Surrogate-model predictions

Calculations on AlB2 (0001) deposited on AlN (0001)A with ML-estimated r²SCAN+rVV10 (remark: this method failed a lab check: work of separation) yield a work of separation of 3.6 J/m².

Calculations on CoAl (110) deposited on ScPd3 (110) with ML-estimated r²SCAN+rVV10 yield a work of separation of 3.94 J/m².

Calculations on the Ir (111)/W-terminated tungsten carbide-structured WC (0001) interface with ML-estimated r²SCAN+rVV10 (remark: this method has passed no lab check, and failed one on pairs that react) yield a work of separation of 6.11 J/m².

Calculations on Pnma Pd3B(001) on R3c BiFeO3(11-20) with ML-estimated r²SCAN+rVV10 (remark: this method failed a lab check: work of separation) yield a work of separation of 2.04 J/m².

With ML-estimated r²SCAN+rVV10, we obtain for Ta3S2 (010) deposited on NiB (010) a work of separation of 0.74 J/m².

With ML-estimated r²SCAN+rVV10, we obtain for Ag(111) on BeAl2O4(100) (olivine structure) (remark: this method failed a lab check: a work of adhesion's change between two substrates) a work of separation of 1.14 J/m².

Calculations on Hf5Te4 (110) deposited on Ni2In3 (0001) with ML-estimated r²SCAN+rVV10 yield a work of separation of 1.11 J/m².

Calculations on TaSb2 (10-1) deposited on ZrGe2 (010) with ML-estimated r²SCAN+rVV10 yield a work of separation of 1.61 J/m².